1. La2FeCr2SnO8 (0 1 0) surface in #31: an ML model of the study of adsorption in HSE06 (starting from r2SCAN's structures) energy of hydrogen adsorption with the Heyd–Scuseria–Ernzerhof (HSE06) functional -0.4 eV
2. W5GaSn2 in I4/mcm, (100) surface: ML-r2SCAN H adsorption energy (r2SCAN) -1.0 eV
3. CuCd2ZnO4 in P-4m2, (001) surface: an ML model of the study of adsorption in HSE06 (starting from r2SCAN's structures) adsorption energy E_ads of CO calculated with the HSE06 hybrid functional -0.5 eV
4. BeAl2SiP4 (1 1 6) surface in #82: an ML model of the study of adsorption in HSE06+D4 (starting from r2SCAN's structures) HSE06+D4 adsorption energy of hydrogen -0.4 eV
5. Zn2Ti3Nb2N4 in R-3m, (0001) surface: ML-RPBE energy of adsorption of NH (GGA-RPBE) 0.2 eV
6. Ca2Gd2O5 (1 1 0) surface in #63: an ML model of the study of adsorption in HSE06+D4 (starting from r2SCAN's structures) HSE06-D4 adsorption energy of OH 0.8 eV
7. KSc4SnO2W2 (0 0 1) surface in #123: ML-RPBE energy of adsorption of H2O (GGA-RPBE) -0.4 eV
8. Mo3Ag2Si5 (1 1 2) surface in #99: an ML model of the study of adsorption in HSE06+D4 (starting from r2SCAN's structures) HSE06+D4 adsorption energy of chlorine -1.7 eV
9. WRh2Zn2 in Cmmm, (311) surface: ML-r2SCAN Cl adsorption energy (r2SCAN) -1.9 eV
10. Al2In4Fe3Te12 in I4/m, (210) surface: an ML model of the study of adsorption in HSE06 (starting from r2SCAN+rVV10's structures) energy of oxygen adsorption with the Heyd–Scuseria–Ernzerhof (HSE06) functional 0.5 eV
11. Cu23O12 in P222, (101) surface: an ML model of the study of adsorption in HSE06 (starting from r2SCAN's structures) adsorption energy E_ads of OH calculated with the HSE06 hybrid functional 0.6 eV
12. Y3Rh4P4 (0 0 1) surface in #71: ML-RPBE RPBE ΔE_ads(*H) -0.5 eV